ML-r2SCAN+rVV10 predicts that Cs16InSn7Bi8 [P42/n] has a bulk modulus K of 13 GPa.
ML-TASK predicts that Rb3AcCd3B2O9 [P213, #198] has a predicted electronic band gap of 3.7 eV.
ML-HSE06 predicts that LiBiZr2O6 [Pmn21] has a predicted electronic band gap of 4.5 eV.
ML-r²SCAN predicts that azurite (Cu3(CO3)2(OH)2) has a CBM effective mass of 14 m0.